Estimates, from a fitted model

# ML-estimated Debye temperature Θ_D [K]; ML-estimated thermal conductivity κ [W/(m K)]
TmOsB4 is 550, 17.1
YbNi4Ag is 320, 29.4
La0.06Nd0.94 is 160, 9.5
CaGa2N2F14 is 280, 1.43
Mo4Fe2Se8 (R-3, rhombohedral) is 250, 2.73
CrPTe is 290, 4.61
Nb13Eu is 250, 20.7
Se2Bi is 150, 1.05
Cd4Hf3Te14 is 160, 0.70
Eu7(SiSe3)5 is 210, 1.27
CaNd4Sb3As4 is 250, 5.4
Ca0.85Sr0.15 is 210, 77
SrBa0.05Ca0.95Ge is 270, 1.15
BaK2Br2N2O12 is 250, 0.97
CeSiAu is 250, 2.73
Ba0.37K0.63SbS3 (Pm-3m, cubic) is 200, 0.79
La3NiSb5 is 240, 8.5
Ta0.95Mn0.05 is 260, 27.8
Hg0.67Ge0.33Se is 150, 0.465
Ca2B3Cu is 540, 19.0
Sc3Mn2V3P5 is 500, 5.9
Ca2MnCo2P2O2 is 380, 5.7
Al2Ir is 410, 51
Mg0.8Ni0.2TiO3 is 670, 3.47